# Predictions of a model fitted to DFT (not simulated directly)

Task: estimate the ML-r2SCAN+rVV10 result for Ag2GeSe4Tl2 [Fmm2, #42].
Answer: shear modulus 12 GPa

Q: What does ML-r²SCAN give for a neutral vacancy on the W sublattice (VW) in Cu7Ir15Pt3Si2W7 [I4/mmm, #139] (W-rich)?
A: The formation energy is 1.9 eV.